Machine-learning estimates, not calculations

Calculations on one Lu atom in place of a host Hf atom in the first coordination shell of the N interstitial in baddeleyite-type HfO2 with ML-HSE06 (remark: shallow levels aren't counted) yield a E_C − ε(+2/+1) of 4.44 eV.